Properties predicted by machine learning for materials that may not exist (not simulated directly):

amorphous Zn65Sn23Ga12 oxide was studied in ML-r2SCAN+rVV10 (remark: a learned potential made the glass), where its average bond length equals 2.002 Å. amorphous Hf56Ni44 oxide was studied in ML-r2SCAN+rVV10 (remark: a learned potential made the glass), where its average bond length equals 2.098 Å. amorphous Ge65Pb22Ni13 oxide was studied in ML-r2SCAN+rVV10 (remark: a learned potential made the glass), where its average bond length equals 2.014 Å. amorphous Y58B26C9Al7 was studied in ML-r2SCAN (remark: a learned potential made the glass), where its average bond length equals 3.091 Å. amorphous B56Ti44 oxide was studied in ML-r2SCAN+rVV10 (remark: a learned potential made the glass), where its average bond length equals 1.689 Å. Within ML-r2SCAN+rVV10, amorphous B55C36N9 at 3.109 g/cm³ (remark: a learned potential made the glass) is found to have an average bond length of 1.621 Å. Within ML-r2SCAN+rVV10, amorphous Zn63Si18Sn19 oxide (remark: a learned potential made the glass) is found to have an average bond length of 1.949 Å. Within ML-r2SCAN+rVV10, Al0.6Ti0.3Ta0.1O1.75 glass (remark: a learned potential made the glass) is found to have an average bond length of 1.875 Å. glassy B25Mo59Ti11W5 was studied in ML-r2SCAN (remark: a learned potential made the glass), where its average bond length equals 2.703 Å. Within ML-r2SCAN+rVV10, amorphous Ag58W23Al19 oxide (remark: a learned potential made the glass) is found to have an average bond length of 2.181 Å. Within ML-r2SCAN+rVV10, Hf42Se20Te38 glass (remark: a learned potential made the glass) is found to have an average bond length of 2.756 Å. amorphous Hf72Al16Ta12 oxide was studied in ML-r2SCAN+rVV10 (remark: a learned potential made the glass), where its average bond length equals 2.057 Å. Within ML-r2SCAN, amorphous Fe54Mo34Zr12 (remark: a learned potential made the glass) is found to have an average bond length of 2.765 Å. amorphous Hf53La47 oxide was studied in ML-r2SCAN+rVV10 (remark: a learned potential made the glass), where its average bond length equals 2.298 Å. In32Sb5Te63 glass was studied in ML-r2SCAN+rVV10 (remark: a learned potential made the glass), where its average bond length equals 2.868 Å. B27P37Ti36 glass was studied in ML-r2SCAN (remark: a learned potential made the glass), where its average bond length equals 2.424 Å. Within ML-r2SCAN+rVV10, amorphous Si40W27Zn25Sn8 oxide (remark: a learned potential made the glass) is found to have an average bond length of 1.809 Å. Within ML-r2SCAN+rVV10, In10Nb33Se34Te23 glass (remark: a learned potential made the glass) is found to have an average bond length of 2.697 Å. amorphous Y54S39Na7 oxide was studied in ML-r2SCAN+rVV10 (remark: a learned potential made the glass), where its average bond length equals 2.114 Å. amorphous Co94W6 at 2.369 g/cm³ was studied in ML-r2SCAN+rVV10 (remark: a learned potential made the glass), where its average bond length equals 2.336 Å. Si0.7Al0.3OxNy glass (N/(N+O) = 0.44) was studied in ML-r2SCAN+rVV10 (remark: a learned potential made the glass), where its average bond length equals 1.734 Å. Within ML-r2SCAN, glassy Ca62La15Ti23 (remark: a learned potential made the glass) is found to have an average bond length of 3.563 Å. Within ML-r2SCAN+rVV10, Ag25Ga18Se57 glass (remark: a learned potential made the glass) is found to have an average bond length of 2.586 Å. Within ML-r2SCAN+rVV10, Ba0.78Hf0.22OxNy glass (N/(N+O) = 0.45) (remark: a learned potential made the glass) is found to have an average bond length of 2.676 Å.